formula & symmetry & functional & result \\
\hline
AgGa3Hf3F20 & P63/m & ML-DFT-r2SCAN & density of states effective mass of holes 24 m_0 \\
Ba3VO6 & Cm & ML-DFT-HSE06 & volume magnetization μ$_{0M}$ 0.03 T \\
Li2HfSc2Te4Se2 & P6222 & ML-r2SCAN + spin-orbit coupling & r2SCAN gap with SOC 0.4 eV \\
C9H13ScP6O3 & P-1 & ML-r2SCAN+rVV10 shifted to the HSE06 gap & E$_{onset}$ (direct absorption, α = 10/μm) 4.3 eV \\
cubic SrTiF$_{6}$ & Fm$\bar{3}$m, cubic & ML-DFT-r2SCAN & total intensity of the IR-active modes 3664 km/mol \\
tetragonal Bi$_{2}$VO$_{4}$(AsO$_{4}$) & I$\bar{4}$m2, tetragonal & ML-DFT-r2SCAN & electronic dipole polarizability 23 Å³ per formula unit \\
trigonal Ca$_{4}$Nb$_{2}$O$_{9}$ & P$\bar{3}$m1, trigonal & ML-DFT-r2SCAN & m$_{e}$* in the ab plane 1.9 m_0 \\
Mn3InGa8Cu2Au6 & P-4m2 & ML-DFT-r2SCAN & imaginary part of the relative permittivity at 633 nm 22 \\